Surrogate-model predictions

At the surrogate DFT-r2SCAN level, carbon-vacancy-assisted migration of carbon-site sulfur in 3C-silicon carbide (-2 charge state) shows a migration barrier of 4.33 eV.

At the ML-estimated DFT-HSE06 level, the complex formed by a lithium substitutional on zirconium and a niobium substitutional on zirconium in monoclinic zirconium dioxide (remark: shallow levels aren't counted) shows a (−4/−3) transition level above the valence band of 5.07 eV.

At the ML-predicted DFT-HSE06 level, interstitial Li next to interstitial Ni in diamond cubic Si (space group Fd-3m) shows a pair binding energy for neutral defects (> 0 is attractive) of 0.08 eV.

According to ML-predicted DFT-r2SCAN, cobalt interstitial migration in rhombohedral lithium tantalate (neutral) has a migration barrier of 0.75 eV.

According to ML-DFT-HSE06, the complex formed by an yttrium substitutional on scandium and a hydrogen interstitial defect in cubic scandia (remark: shallow levels aren't counted) has a (−1/+1) transition level above the valence band of 3.72 eV.

At the ML-DFT-HSE06 level, the complex formed by a boron substitutional on gallium and a chromium interstitial defect in gallium nitride shows a pair binding energy for B_Ga (q = 0) + Cr_i (q = +1) ⇌ (B_Ga-Cr_i) (q = +1) (> 0 is attractive) of 1.08 eV.

At the estimated DFT-HSE06 level, the complex formed by a tin substitutional on lanthanum and a titanium substitutional on lanthanum in rhombohedral LAO (space group R-3c) shows a pair binding energy for Sn_La (q = -1) + Ti_La (q = 0) ⇌ (Sn_La-Ti_La) (q = -1) (> 0 is attractive) of 0.31 eV.

According to estimated DFT-HSE06, N migration by the interstitial mechanism in Y2O3 (space group Ia-3) (bixbyite, charge -1) has a migration barrier of 1.6 eV.

According to ML-estimated DFT-HSE06, the complex formed by an aluminum substitutional on gallium and a manganese interstitial defect in β-gallium(III) oxide has a pair binding energy for EF at midgap (> 0 is attractive) of -0.02 eV.

According to ML-DFT-r2SCAN, silicon-vacancy-assisted migration of silicon-site silver in C54 titanium disilicide has a migration barrier of 1.34 eV.

At the surrogate DFT-HSE06 level, O on N's site next to P on Al's site in wurtzite AlN (space group P63mc) shows a pair binding energy for neutral defects (> 0 is attractive) of 2.21 eV.

At the estimated DFT-HSE06 level, the complex formed by the vacancy and a beryllium interstitial defect in germanium (remark: shallow levels aren't counted) shows a (−1/0) acceptor level above the valence band of 0.21 eV.